## V14Ge19Ir4Ru21 [R3m, no. 160]
ML-r²SCAN results
remark: without LO-TO splitting
highest zone-center phonon: 312 cm⁻¹

## La3Pu3Bi2N2 [Pm-3m, no. 221]
ML-r²SCAN+rVV10 results
remark: without LO-TO splitting
highest zone-center phonon: 362 cm⁻¹

## Bi2Ti3O9 [P21/m, no. 11]
ML-r²SCAN+U results
remark: without LO-TO splitting
highest zone-center phonon: 855 cm⁻¹

## Rb2GaTeS5 [Pnma, no. 62]
ML-r²SCAN+rVV10 results
remark: without LO-TO splitting
highest zone-center phonon: 435 cm⁻¹

## RbK2LaF6 [R3, no. 146]
ML-r²SCAN results
remark: without LO-TO splitting
highest zone-center phonon: 405 cm⁻¹

## Ca3Ga4S9 [Cmm2, no. 35]
ML-r²SCAN0 results
remark: without LO-TO splitting
highest zone-center phonon: 429 cm⁻¹

## RuSb [P213, no. 198]
ML-r²SCAN0 results
remark: without LO-TO splitting
highest zone-center phonon: 246 cm⁻¹

## ordered LiDySe1.5S0.5 [I41cd, no. 110]
ML-r²SCAN results
remark: without LO-TO splitting
highest zone-center phonon: 338 cm⁻¹

## BeZr3O7 [Cc, no. 9]
ML-HSE results
remark: without LO-TO splitting
highest zone-center phonon: 887 cm⁻¹

## TiZn3Cr5As3 [P63/mmc, no. 194]
ML-r²SCAN results
remark: without LO-TO splitting
highest zone-center phonon: 305 cm⁻¹

## La4MgTi3O12 [P-1, no. 2]
ML-r²SCAN+U results
remark: without LO-TO splitting
highest zone-center phonon: 690 cm⁻¹

## ordered BaMg0.25Cd0.75Se2 [C2/m, no. 12]
ML-HSEsol results
remark: without LO-TO splitting
highest zone-center phonon: 233 cm⁻¹